Machine-learning estimates (not simulated directly)

[ML-r2SCAN] Zr3Cr8Al (space group P1): G = 61 GPa
[ML-r2SCAN with HSE06 band edges] β-Ga2O3(001) covered by Nb3In (remark: this method failed a lab check): Schottky barrier height for electrons = 0.23 eV
[ML-r2SCAN] a-SiO2/NbO_x/a-HfO2 (10.9×10¹⁴ Nb atoms/cm² in the interlayer) (remark: a learned potential made the glass; this method failed a lab check; the HfO2 is largely crystalline): Vt shift = -0.238 V
[ML-r2SCAN+rVV10 with HSE06 band edges] NiAl(110) on ZnTiO3(10−14) (ilmenite structure): Schottky barrier height for electrons = 1.16 eV
[ML-r2SCAN] GdB6 on BeTe(001): interface energy = 0.61 J/m^2
[ML-r2SCAN] LaMgSi2 (space group P-4b2): G = 53 GPa
[ML-r2SCAN+U, with HSE06's ε∞] NiFeSiO4 (space group Pnma): total (electronic + ionic) dielectric constant = 8.4
[ML-r2SCAN with HSE06's shift] amorphous Ni54Sr46 oxide (remark: a learned potential made the glass; this method failed a lab check): predicted Tauc optical gap = 3.74 eV
[ML-HSE06 on a learned potential's paths] lithium orthovanadate (space group P-43n), Li vacancy (v_Li) diffusion, ion charge: 1, path: the easiest: activation energy for migration = 0.63 eV
[ML-r2SCAN] Sr2GdOsO6 (space group P2_1/c): predicted band gap = 0.94 eV
[ML-r2SCAN] Gd2Zn2O5 (space group P2/m): total (electronic + ionic) dielectric constant = 16.9
[ML-r2SCAN+rVV10] amorphous Zn55La28Ir17 oxide (remark: a learned potential made the glass): E = 80 GPa